Calculated results with some random noise added

crystal & symmetry & case & theory & remark & result \\
\hline
monoclinic ZrO2 & - & nearest-neighbour configuration of Ti substituting for Zr and a single Y atom replacing Zr & approximate HSE06 & - & fixed-charge binding energy for Ti_Zr(-1) + Y_Zr(-1) → Ti_Zr–Y_Zr(-2) -0.31 eV \\
cubic BN & - & N monovacancy and Si occupying one B site on neighbouring sites & approximate HSE06 & v_N can rearrange into a lower defect & binding energy evaluated at mid-gap 0.56 eV \\
HfZrO4 & Pc & nearest-neighbor pair of a missing O atom and an Y atom occupying a Hf site, an ordered alloy & approximate HSE06 & - & neutral-state association energy 3.79 eV \\
2H-AlN & - & Mg at an Al site beside Be replacing an Al atom & approximate HSE06 & - & fixed-charge binding energy (q = +1) 0.4 eV \\
bixbyite Y2O3 & - & F on the O sublattice and the Al_Y substitutional defect side by side & approximate HSE06 & - & binding energy (positive if they attract) (Fermi level at the host's own trapped hole's level) -0.5 eV \\
monoclinic HfO2 & - & In on Hf's site next to Sr on Hf's site & approximate HSE06 & the host may rearrange around In_Hf–Sr_Hf(+2); the host may rearrange around Sr_Hf(+2) & complex binding energy, In_Hf(0) + Sr_Hf(+2) → In_Hf–Sr_Hf(+2) 0.04 eV \\
bulk 2H-WS2 & - & Mo_W-V_S complex & approximate HSE06 & - & fixed-charge binding energy (q = 0) -0.34 eV \\
diamond (C) & - & interstitial H atom next to an extra C atom between lattice sites & approximate HSE06 & - & binding energy (positive if they attract) (C_i(0) + H_i(-1) → C_i–H_i(-1)) 4.01 eV \\
c-In2O3 & - & Ti substituting for In next to interstitial H & approximate HSE06 & - & binding energy, neutral complex from neutral partners 0.04 eV \\
monoclinic Ga2O3 & - & extra, interstitial H atom beside Zr in place of one Ga atom & approximate HSE06 & - & binding energy of the pair in charge state +2 -0.61 eV \\
litharge-type SnO & - & complex of a vacant O site and a vacant Sn site & approximate HSE06 & - & binding energy (positive if they attract) (between neutral defects) 1.87 eV \\
α-quartz SiO2 & - & first-neighbour pair formed by Ge at a site normally held by Si and one Ge atom in place of a host Si atom & approximate HSE06 & - & pair binding energy for a Fermi level at mid-gap -0.41 eV \\
diamond cubic Si & Fd-3m & complex of S substituting for Si and Al occupying one Si site at nearest-neighbour separation & approximate HSE06 & - & binding energy (positive if they attract) (between neutral defects) 2.12 eV \\
4H-SiC & P63mc & Ge_Si-V_C pair & approximate HSE06 & - & binding energy (positive if they attract) (Ge_Si(0) + v_C(-1) → Ge_Si–v_C(-1)) 0.26 eV \\
orthorhombic Si2N2O & - & complex of B at a Si site and C in place of one N atom & approximate HSE06 & B_Si–C_N can rearrange into a lower defect & E_B (neutral) 0.81 eV \\
rock-salt MgO & - & nearest-neighbor pair of a Sc_Mg substitution and B on the Mg site & approximate HSE06 & - & binding energy (positive if they attract) (B_Mg(-1) + Sc_Mg(0) → B_Mg–Sc_Mg(-1)) 0.88 eV \\
zircon-type HfSiO4 & - & complex of the O vacancy and a vacant O site & approximate HSE06 & - & binding energy (attraction positive) for v_O(-2) + v_O(-1) → v_O–v_O(-3) 0.76 eV \\
zinc-blende InP & F-43m & oxygen atom occupying a phosphorus site paired with oxygen replacing a phosphorus atom & approximate HSE06 & - & charge-conserving binding energy for O_P(0) + O_P(0) → O_P–O_P(0) 1.26 eV \\
bixbyite Sc2O3 & - & nearest-neighbour pair of one Mg atom in place of a host Sc atom and the O vacancy & approximate HSE06 & - & association energy for Mg_Sc(-1) + v_O(0) → Mg_Sc–v_O(-1) -0.02 eV \\
InGaZnO4 & P2/m & N_O-W_In complex, an ordered alloy & approximate HSE06 & - & binding energy for all-neutral constituents 2.09 eV \\
wurtzite GaN & - & Al_Ga-Mn_Ga complex & approximate HSE06 & - & stabilization energy of the pair in Al_Ga(0) + Mn_Ga(+1) → Al_Ga–Mn_Ga(+1) 0.3 eV \\
zinc-blende GaAs & - & nearest-neighbour pair of a vacant As site and one Si atom in place of a host As atom & approximate HSE06 & v_As can rearrange into a lower defect & binding energy, neutral complex from neutral partners 1.2 eV \\
diamond-cubic Ge & Fd-3m & N at a site normally held by Ge and a single Ga atom replacing Ge side by side & approximate HSE06 & - & charge-conserving binding energy for Ga_Ge(-1) + N_Ge(+1) → Ga_Ge–N_Ge(0) 0.91 eV \\
wurtzite BeO & - & nearest-neighbour configuration of a vacant Be site and the O monovacancy & approximate HSE06 & - & binding energy of the pair in charge state +1 2.9 eV \\